Estimates for ideal, clean interfaces

{"compound": "hexagonal Cd (101̄1) deposited on hexagonal La (0001)", "method": "ML-r²SCAN+rVV10", "work of separation [J m⁻²]": 2.02}
{"compound": "cubic GeTe (110) deposited on rhombohedral RbDyO₂ (101̄4)", "method": "ML-r²SCAN+rVV10", "work of separation [J m⁻²]": 0.5}
{"compound": "tetragonal NbPd₃ (001) deposited on CsCl-type ThTe (111)", "method": "ML-r²SCAN+rVV10", "work of separation [J m⁻²]": 2.95}
{"compound": "bcc K (110) deposited on β-WP₂ (111)", "method": "ML-r²SCAN+rVV10", "work of separation [J m⁻²]": 1.11}
{"compound": "delafossite PtCoO₂ (0001) deposited on α-Th (111)", "method": "ML-r²SCAN+rVV10", "work of separation [J m⁻²]": 6.18}
{"compound": "hexagonal LaZn₅ (101̄0) deposited on hexagonal Zr (101̄1)", "method": "ML-r²SCAN+rVV10", "work of separation [J m⁻²]": 2.99}
{"compound": "hexagonal HfB₂ (101̄1) deposited on hexagonal WSe₂ (0001)", "method": "ML-r²SCAN+rVV10", "remark": "this method failed a lab check: work of separation", "work of separation [J m⁻²]": 0.76}
{"compound": "cubic Mo₃Ga (110) deposited on orthorhombic V₂C (110)", "method": "ML-r²SCAN+rVV10", "work of separation [J m⁻²]": 6.44}